Output of a DFT surrogate for possibly hypothetical materials (not simulated directly)

Compound; Functional; Remark; Result
Ge₀.₂₅Si₀.₇₅–Ge₀.₅Si₀.₅ heterointerface, (001) orientation, at the in-plane lattice constant of Si; ML-HSE06 + SOC; this method failed a lab check; conduction band offset (Si₀.₅Ge₀.₅ relative to Si₀.₇₅Ge₀.₂₅) 0.10 eV
In₀.₁₂₅Al₀.₃₇₅Ga₀.₅N–Ga₀.₇₅In₀.₂₅N heterointerface, (101̄0) orientation, at the in-plane lattice constant of Al₀.₁₈₇₅Ga₀.₈₁₂₅N; ML-HSE06 + SOC; this method failed a lab check; conduction band offset (In₀.₂₅Ga₀.₇₅N relative to In₀.₁₂₅Al₀.₃₇₅Ga₀.₅N) -0.64 eV
Ga₀.₈₇₅Al₀.₁₂₅Sb–Al₀.₆₂₅In₀.₃₇₅As heterointerface, (001) orientation, at the in-plane lattice constant of GaAs₀.₂₅Sb₀.₇₅; ML-HSE06 + SOC; this method failed a lab check; conduction band offset (In₀.₃₇₅Al₀.₆₂₅As relative to Al₀.₁₂₅Ga₀.₈₇₅Sb) -0.29 eV
Al₀.₈₁₂₅In₀.₁₈₇₅P–GaP₀.₇₅As₀.₂₅ heterointerface, (001) orientation, at the in-plane lattice constant of GaAs; ML-HSE06 + SOC; this method failed a lab check; conduction band offset (GaAs₀.₂₅P₀.₇₅ relative to In₀.₁₈₇₅Al₀.₈₁₂₅P) 0.27 eV
Ga₀.₆₂₅Al₀.₃₇₅As–Al₀.₈₁₂₅Ga₀.₁₈₇₅As₀.₅₆₂₅P₀.₄₃₇₅ heterointerface, (001) orientation, at the in-plane lattice constant of GaAs; ML-HSE06 + SOC; this method failed a lab check; conduction band offset (Al₀.₈₁₂₅Ga₀.₁₈₇₅As₀.₅₆₂₅P₀.₄₃₇₅ relative to Al₀.₃₇₅Ga₀.₆₂₅As) -0.32 eV
Al₀.₄₃₇₅Ga₀.₅₆₂₅As₀.₅Sb₀.₅–In₀.₁₈₇₅Al₀.₁₂₅Ga₀.₆₈₇₅Sb heterointerface, (001) orientation, at the in-plane lattice constant of InP; ML-HSE06 + SOC; this method failed a lab check; conduction band offset (In₀.₁₈₇₅Al₀.₁₂₅Ga₀.₆₈₇₅Sb relative to Al₀.₄₃₇₅Ga₀.₅₆₂₅As₀.₅Sb₀.₅) -0.09 eV
GaAs–Sn₀.₀₉₃₇₅Si₀.₉₀₆₂₅ heterointerface, (001) orientation, at the in-plane lattice constant of Si₀.₇₅Ge₀.₂₅; ML-HSE06 + SOC; this method failed a lab check; conduction band offset (Si₀.₉₀₆₂₅Sn₀.₀₉₃₇₅ relative to GaAs) -0.38 eV
In0.125Al0.6875Ga0.1875P/In0.0625Al0.9375As0.625P0.375 on Ge(110); ML-HSE06 + SOC; this method failed a lab check; conduction band offset (In₀.₀₆₂₅Al₀.₉₃₇₅As₀.₆₂₅P₀.₃₇₅ relative to In₀.₁₂₅Al₀.₆₈₇₅Ga₀.₁₈₇₅P) 0.02 eV